Estimates, from a fitted model

ML-estimated energy gap [eV]:
TlSbS$_{0.12}$Se$_{1.88}$ | 1.03
Cl$_4$Cs$_2$I$_2$Te [Fm-3m, no. 225] | 2.03
FO$_2$P | 8.15
O$_4$SbTl | 2.55
CClCuN | 4.13
Hg$_3$Na$_2$Se$_4$ [Ibam, no. 72] | 1.57
AgBiO$_2$ | 2.15
CsCu(PSe4)2 | 1.61
Ge$_{0.14}$Sn$_{0.86}$O$_2$ | 3.83
Ba$_{0.4}$Cs$_{0.6}$Fe$_2$Se$_3$ [Cmcm, no. 63] | 0.54
K$_3$Gd$_{0.9}$La$_{0.1}$Cl$_6$ | 5.64
Ba$_2$O$_6$PSc | 5.08
H$_2$Na$_2$S$_3$Sb$_2$ | 2.02
Bi$_{0.03}$Sb$_{1.97}$SeDyH$_{11}$ | 2.54
Ca$_{0.2}$Cd$_{0.8}$SeO$_4$ | 4.09
Y2SrCoO5 | 2.29
Fe$_{0.21}$Ni$_{0.79}$P$_4$ | 0.33
Bi$_3$NO$_{11}$Sb$_2$ | 3.01
Cs2SnBr0.6Cl5.4 | 4.16
GeLi$_2$S$_{13}$SrTb$_6$ | 2.62
NaNd$_2$S$_6$Ta | 1.55
O$_{11}$Ta$_4$Zn | 4.29
MgNa$_2$S$_6$Sn$_2$ | 2.70
I$_6$Rb$_2$Se | 1.27
Fe$_3$S$_7$Sr$_3$ | 0.63
In$_2$MnO$_5$Pb | 1.88
In0.28Ga0.72N | 2.38
AlF$_9$N$_3$Ta$_3$ [Pmn2$_1$, no. 31] | 3.59
Ba$_{0.99}$Mn$_{0.01}$Al$_2$Ge$_2$O$_8$ | 5.30
KDyTe2 | 2.28
BiSe$_3$Sn | 0.54
K$_{0.94}$Cs$_{0.06}$Zn$_2$AlBr$_2$O$_3$ | 5.79